Machine-learning estimates, not calculations

When an Y–W defect pair (Y_Hf–W_Hf) in polar orthorhombic HfO2 in Pca21 is calculated with surrogate HSE, the pair binding energy for W_Hf[+1] + Y_Hf[-1] -> (W_Hf-Y_Hf)[0] (positive if bound) is 0.3 eV.